Machine-learning estimates, not calculations

| crystal | symmetry | case | theory | result |
|---|---|---|---|---|
| BAs | F-43m | Na migration by the vacancy mechanism, zinc-blende, on B's site, paired with a vacancy of B, charge +1 | estimated HSE06 | migration enthalpy 3.7 eV |
| Al2O3 | - | interstitially diffusing Lu in the +3 charge state, θ-phase | estimated r2SCAN | hopping barrier for long-range diffusion 1.55 eV |
| zircon, ZrSiO4 | - | interstitial S atom in charge state -2 | ML-predicted r2SCAN | long-range migration barrier 0.39 eV |
| zinc-blende GaAs | - | -2 state of C(As) diffusing via V(As) | ML-estimated r2SCAN | rate-limiting migration barrier 2.58 eV |
| MgO | - | interstitial P, q = +5, rock-salt | surrogate r2SCAN | energy barrier for diffusion (excluding formation) 3.23 eV |
| rhombohedral YOF | - | -2 state of substitutional Ti on the Y sublattice diffusing with a Y vacancy | ML-r2SCAN | activation energy for migration 3.12 eV |
| BeO | P63mc | N in interstitial configuration in the +3 charge state, wurtzite | ML-r2SCAN | activation energy for migration 2.18 eV |
| AlN | - | C(i) in the 0 charge state, wurtzite | ML-estimated HSE06 | kinetic barrier to long-range diffusion 1.89 eV |